Estimates from a network trained on simulations:

formula	space group	functional	plasma frequency [eV]
In4AgSr	Cmcm	ML-r²SCAN	4.74
Sc2MnSi2	P4/mbm	ML-r²SCAN	2.47
Ni2CaTeSe6	P-421m	ML-r2SCAN+rVV10	1.96
BaLa12Fe6SiBi3	R3	ML-r²SCAN	1.25
TaRh5Tb2Si2	P4/mbm	ML-r²SCAN	3.55
In2CrFe3	R-3m	ML-r²SCAN	2.74
NbTaSe3	C2/m	ML-r2SCAN+rVV10	1.56
GaPt6Mg	F-43m	ML-r²SCAN	4.82
Pt3Rh4Mo2	C2/m	ML-r²SCAN	4.01
HfLaP	P4/nmm	ML-r²SCAN	3.36
Mg6Au2Zr	C2/m	ML-r²SCAN	4.08
AlCu4Ca2Ge3	P-4m2	ML-r²SCAN	5.67
Zr3Al5Co3Rh10	C2/m	ML-r²SCAN	2.65
ZrBi6La5	Cmmm	ML-r²SCAN	2.31
Sr2Zn4Ga5GeRh6	P-4m2	ML-r²SCAN	4.04
NiHfSb	F-43m	ML-r²SCAN	4.56